Machine-learning estimates for possibly hypothetical materials (not first-principles results):

We ran ML-r2SCAN meta-GGA on Ca$_{7}$Zn$_{15}$Ga$_{6}$Ag$_{7}$ (space group P4/mmm) and found that its imaginary dielectric function ε$_{2}$ (interband only) at 2 eV is 19.1.
We ran ML-r2SCAN meta-GGA on Hf$_{4}$Bi$_{3}$Te (space group Pmmn) and found that its density of electronic states at ε$_{F}$ is 0.501 per eV per atom.
We ran ML-r2SCAN+rVV10 on C$_{26}$H$_{20}$O$_{4}$ (space group P$\bar{1}$) and found that its Young's modulus is 14.3 GPa.
When Sm$_{3}$In$_{3}$Ga$_{8}$Sn$_{15}$ (space group P4mm) is calculated with ML-r2SCAN meta-GGA, the lowest free-carrier plasma energy is 2.61 eV.